ML estimates for materials that may not exist

When Co74Ta26 metallic glass is calculated with ML-r2SCAN meta-GGA (remark: a learned potential made the glass), the per-atom formation energy is 0.0 eV atom⁻¹.
When a-(SiO2)0.5(HfO2)0.5 is calculated with ML-r2SCAN+rVV10 (remark: a learned potential made the glass), the per-atom formation energy is -3.3 eV atom⁻¹.
We ran ML-r2SCAN+rVV10 on a-(Al2O3)0.325(HfO2)0.517(ZrO2)0.159 (remark: a learned potential made the glass) and found that its per-atom formation energy is -3.5 eV atom⁻¹.
We ran ML-r2SCAN meta-GGA on Co79Hf21 metallic glass (remark: a learned potential made the glass) and found that its per-atom formation energy is -0.1 eV atom⁻¹.
When Mo74Cu17Al9 metallic glass is calculated with ML-r2SCAN meta-GGA (remark: a learned potential made the glass), the per-atom formation energy is 0.3 eV atom⁻¹.
We ran ML-r2SCAN+rVV10 on a-(TiO2)0.4(SiO2)0.39(ZrO2)0.21 (remark: a learned potential made the glass) and found that its per-atom formation energy is -3.2 eV atom⁻¹.
We ran ML-r2SCAN+rVV10 on a-(Ta2O5)0.279(BaO)0.571(P2O5)0.15 (remark: a learned potential made the glass) and found that its per-atom formation energy is -3.1 eV atom⁻¹.
When amorphous H47Sr31Zr22 oxide is calculated with ML-r2SCAN+rVV10 (remark: a learned potential made the glass), the per-atom formation energy is -2.8 eV atom⁻¹.